{"formula": "Mo(110) on BaWO4(001) (scheelite structure)", "xc": "ML-r2SCAN+rVV10", "remark": "this method failed a lab check", "separation work [J m-2]": 1.26}
{"formula": "Al₃Sc(111)/Sc-terminated ScB₂(0001) (aluminium diboride type) interface", "xc": "ML-r2SCAN+rVV10", "remark": "this method failed a lab check", "separation work [J m-2]": 2.74}
{"formula": "CuAu(101)/Nb₂O₅(111) (B-type pentoxide type) interface", "xc": "ML-r2SCAN+rVV10", "remark": "this method failed a lab check", "separation work [J m-2]": 0.73}
{"formula": "Tl(0001)/Li₂SiO₃(100) (lithium metasilicate type) interface", "xc": "ML-r2SCAN+rVV10", "remark": "this method failed a lab check", "separation work [J m-2]": 0.33}
{"formula": "Au(111)/MgGa₂O₄(001) (spinel type) interface", "xc": "ML-r2SCAN+rVV10", "remark": "this method failed a lab check", "separation work [J m-2]": 0.73}
{"formula": "Sb(0001)/BaWO₄(101) (scheelite type) interface", "xc": "ML-r2SCAN+rVV10", "remark": "this method failed a lab check", "separation work [J m-2]": 0.24}
{"formula": "Au(111) on YTaO4(010) (M′-fergusonite structure)", "xc": "ML-r2SCAN+rVV10", "remark": "this method failed a lab check", "separation work [J m-2]": 0.51}
{"formula": "Na(110)/WSi-terminated W₅Si₃(110) (W5Si3 type) interface", "xc": "ML-r2SCAN+rVV10", "remark": "this method failed a lab check", "separation work [J m-2]": 1.52}
{"formula": "Ag(111)/Ga₂O₃(010) (β-gallia structure) interface", "xc": "ML-r2SCAN+rVV10", "remark": "this method failed a lab check", "separation work [J m-2]": 1.25}
{"formula": "Rh(001)/TiSi(210) (FeB type) interface", "xc": "ML-r2SCAN+rVV10", "remark": "this method failed a lab check", "separation work [J m-2]": 5.07}
{"formula": "CuZn(110) on TiO2(100) (rutile structure)", "xc": "ML-r2SCAN+rVV10", "remark": "this method failed a lab check", "separation work [J m-2]": 0.62}
{"formula": "Na(110) on LaPO4(010) (monazite structure)", "xc": "ML-r2SCAN+rVV10", "remark": "this method failed a lab check", "separation work [J m-2]": 0.43}
{"formula": "Rh(001) on TaC(001) (rock salt structure)", "xc": "ML-r2SCAN+rVV10", "remark": "this method failed a lab check", "separation work [J m-2]": 4.08}
{"formula": "Ag(001)/Pt₂Si(100) (ThH2 type) interface", "xc": "ML-r2SCAN+rVV10", "remark": "this method failed a lab check", "separation work [J m-2]": 2.43}
{"formula": "Rh(001)/Al₂O₃(0001) (corundum structure) interface", "xc": "ML-r2SCAN+rVV10", "remark": "this method failed a lab check", "separation work [J m-2]": 1.54}
{"formula": "RuAl(110)/VSi-terminated V₃Si(001) (A15 type) interface", "xc": "ML-r2SCAN+rVV10", "remark": "this method failed a lab check", "separation work [J m-2]": 4.56}
{"formula": "Co(0001)/TiSi(110) (FeB type) interface", "xc": "ML-r2SCAN+rVV10", "remark": "this method failed a lab check", "separation work [J m-2]": 3.54}
{"formula": "Nb(110)/TaN-terminated TaN(0001) (ε-TaN structure) interface", "xc": "ML-r2SCAN+rVV10", "remark": "this method failed a lab check", "separation work [J m-2]": 4.47}
{"formula": "W(110)/NaCl(001) (rock salt type) interface", "xc": "ML-r2SCAN+rVV10", "remark": "this method failed a lab check", "separation work [J m-2]": 0.42}
{"formula": "Ga(010)/Al-terminated Ti₂AlN(0001) (211 MAX type) interface", "xc": "ML-r2SCAN+rVV10", "remark": "this method failed a lab check", "separation work [J m-2]": 2.10}
{"formula": "K(110)/TiAl-terminated Ti₃AlC(111) (antiperovskite type) interface", "xc": "ML-r2SCAN+rVV10", "remark": "this method failed a lab check", "separation work [J m-2]": 1.09}
{"formula": "Sb(0001) on ZrO2(−111) (baddeleyite structure)", "xc": "ML-r2SCAN+rVV10", "remark": "this method failed a lab check", "separation work [J m-2]": 0.38}
{"formula": "Co(0001)/Ga₂O₃(112̄0) (corundum structure) interface", "xc": "ML-r2SCAN+rVV10", "remark": "this method failed a lab check", "separation work [J m-2]": 1.74}
{"formula": "Ni(111) on CaF2(111) (fluorite structure)", "xc": "ML-r2SCAN+rVV10", "remark": "this method failed a lab check", "separation work [J m-2]": 0.52}